Predictions of a model fitted to DFT for materials that may not exist (not simulated directly)

compound & space group & theory & result \\
\hline
Ru3Si & #140 & ML-r2SCAN & Drude plasma frequency 3.3 eV \\
ZrRhPdPt & Pmmm & ML-r2SCAN & Drude plasma frequency 4.5 eV \\
Cr2TiY2 & #127 & ML-r2SCAN & Drude plasma frequency 2.0 eV \\
CaMg4Pd5 & #123 & ML-r2SCAN & Drude plasma frequency 5.8 eV \\
Ga2Mo4RuSi10W & #194 & ML-r2SCAN & Drude plasma frequency 2.6 eV \\
In5RhSc2 & #139 & ML-r2SCAN & Drude plasma frequency 4.3 eV \\
AlCoU & #189 & ML-r2SCAN & Drude plasma frequency 1.8 eV \\
Ba2Mn2Co9As26 & R-3 & ML-r2SCAN & Drude plasma frequency 1.3 eV \\
Co4Rh5 & #139 & ML-r2SCAN & Drude plasma frequency 5.3 eV \\
Ga3Ni2Sc3 & #63 & ML-r2SCAN & Drude plasma frequency 3.2 eV \\
Co2Ta3 & #123 & ML-r2SCAN & Drude plasma frequency 3.9 eV \\
F5OTi2 & #139 & ML-r2SCAN & Drude plasma frequency 2.0 eV \\
CoFeTiZn & #216 & ML-r2SCAN & Drude plasma frequency 3.0 eV \\
Dy2Si4Ta3 & #14 & ML-r2SCAN & Drude plasma frequency 2.6 eV \\
Si4Ti5 & #62 & ML-r²SCAN, from the Fermi surface & average unscreened plasma frequency 2.0 eV \\
Cu3NiPtSi9Sr3 & #12 & ML-r2SCAN & Drude plasma frequency 4.1 eV \\